# Machine-learning estimates (not simulated directly)

| compound | symmetry | method | remark | result |
|---|---|---|---|---|
| Hg0.5Mg0.5Se/In0.5625Al0.4375As on InP(001) | - | ML-HSE06 with spin–orbit coupling | this method failed a lab check | band offset VBM(Hg₀.₅Mg₀.₅Se) − VBM(In₀.₅₆₂₅Al₀.₄₃₇₅As) -0.55 eV |
| Y₂SbO₂ | I4/mmm, tetragonal | ML-r2SCAN meta-GGA | - | incompressibility 78 GPa |
| Si₄H₄Na₂O₆ | C2, monoclinic | ML-r2SCAN+rVV10 | - | hole effective mass mh* 3.7 mₑ |
| YbHg(100) (Pm3̄m)/Rb₂Te(111) (Fm3̄m) interface | - | ML-r2SCAN+rVV10 with HSE06 band edges | this method failed a lab check | n-type SBH 0.03 eV |